Crystal & Space group & Method & Remark & Result \\
\hline
orthorhombic BaHfGaCu$_{2}$F$_{9}$ & Amm2 & ML-DFT (r2SCAN) & - & effective mass of holes 7.6 m0 \\
WIr3 on SiGe(001) & - & ML-r²SCAN with HSE06 band edges & this method failed a lab check & Schottky barrier to the conduction band 0.74 eV \\